# Predictions of a model fitted to DFT for real and hypothetical materials

CuZn (110) coating on Sr-terminated orthorhombic perovskite-structured SrHfO3 (101) by ML-r2SCAN+rVV10 with HSE06 band edges => Φ_Bn 2.57 eV